Estimated by a model fitted to DFT

1. CaF2 (space group Fm-3m), migration of interstitial cobalt, fluorite-type, charge +3: ML-predicted HSE06 hopping barrier for long-range diffusion 2.46 eV
2. crystalline InGaZnO4, with Ga and Zn ordered in rows, N_O-Y_Zn pair: estimated HSE06 neutral complex dissociation energy 1.39 eV
3. 2H-WS2, one Si atom in place of a host W atom as a nearest neighbour of the H_i defect: ML-HSE06 binding energy, neutral complex from neutral partners 2.02 eV
4. 3C-SiC (space group F-43m), Cl_C-Sn_Si complex: ML-estimated HSE06 energy lowering upon pairing, Cl_C(+3) + Sn_Si(0) → Cl_C–Sn_Si(+3) -0.02 eV
5. wurtzite AlN (space group P63mc), 1NN complex of the Fe-on-Al substitution with a single Li atom replacing Al: ML-HSE06 binding energy of the pair in charge state -2 0.23 eV
6. tetragonal SrTiO3 (space group I4/mcm), nearest-neighbour configuration of Sn at a site normally held by Ti and the Y_Ti substitutional defect: estimated HSE06 binding energy with pair and constituents neutral -0.2 eV
7. monoclinic Ga2O3, vanadium interstitial defect adjacent to a nickel interstitial defect: surrogate HSE06 (remark: shallow levels aren't counted) transition level above valence band (+4/+3) 1.88 eV
8. silicon, C at a Si site paired with an extra, interstitial Si atom: ML-estimated HSE06 association energy for C_Si(0) + Si_i(+2) → C_Si–Si_i(+2) 0.77 eV
9. bixbyite Y2O3, nearest-neighbour pair of Nb at a site normally held by Y and Hf at a site normally held by Y: ML-HSE06 (remark: shallow levels aren't counted) transition level above valence band (0/-1) 5.37 eV
10. monoclinic ZrO2, Al substituting for Zr next to O at a Zr site: ML-HSE06 (remark: shallow levels aren't counted) energy of the -2/-3 transition above the valence band top 3.47 eV
11. bulk hexagonal BN, interstitial Cu beside Ga substituting for N: ML-HSE06 fixed-charge binding energy for Ga_N(+1) + Cu_i(+1) → Ga_N–Cu_i(+2) 0.36 eV
12. monoclinic HfO2, P_O-Ti_Hf complex: ML-predicted HSE06 binding energy, neutral complex from neutral partners 0.76 eV
13. HfZrO4 (space group Pc), substitutional Cu on the Hf site with Na on the Zr sublattice as its nearest neighbour, an ordered alloy: ML-HSE06 binding energy evaluated at mid-gap -0.4 eV
14. CdTe, Sc substituting Cd and migrating via a Cd vacancy with charge -1, zinc-blende: surrogate r2SCAN rate-limiting migration barrier 1.47 eV
15. rock-salt MgO, nearest-neighbour pair of the C-on-O substitution and one N atom in place of a host O atom: ML-predicted HSE06 charge-neutral pair binding energy 1.82 eV
16. rock-salt TiN, Sn_N with a neighbouring V_N: estimated r2SCAN migration energy 3.93 eV
17. bixbyite In2O3 (space group Ia-3), Ca_In-Fe_In complex: ML-estimated HSE06 (remark: shallow levels aren't counted) +2/+1 thermodynamic level below the CBM 2.51 eV
18. cuprite Cu2O, complex of hafnium in place of one copper atom and scandium at a copper site: ML-estimated HSE06 binding energy in the neutral charge state 0.16 eV
19. sapphire (Al2O3), interstitial copper paired with a copper atom at an interstitial site: estimated HSE06 (remark: shallow levels aren't counted) CBM-referenced depth of ε(+3/+2) 5.7 eV
20. litharge-type SnO, K_Sn substitution next to Sc replacing a Sn atom: surrogate HSE06 binding energy for K_Sn(-1) + Sc_Sn(+1) → K_Sn–Sc_Sn(0) 0.39 eV
21. CuAu-I ordered InGaAs2 (space group P-4m2), zirconium atom occupying an indium site next to an iron interstitial, an ordered alloy: surrogate HSE06 complex binding energy for total charge +1 0.11 eV
22. HfSiO4 (space group I41/amd), Zr-on-Si substitution adjacent to Ti occupying one Si site: estimated HSE06 complex binding energy for total charge 0 0.07 eV
23. wurtzite GaN, arsenic on the nitrogen site paired with interstitial cobalt: ML-predicted HSE06 (remark: shallow levels aren't counted) +3/+2 thermodynamic level below the CBM 2.76 eV
24. zinc-blende ZnTe, first-neighbour pair formed by interstitial Na and Al substituting for Zn: surrogate HSE06 (remark: shallow levels aren't counted) ε(+2/0) referenced to the valence band edge 2.14 eV